Surrogate-model predictions

Calculations on Ru (0001) (P63/mmc)/CuAl2 (101) (I4/mcm) with surrogate r2SCAN+rVV10 yield a work of separation of 4.18 J/m².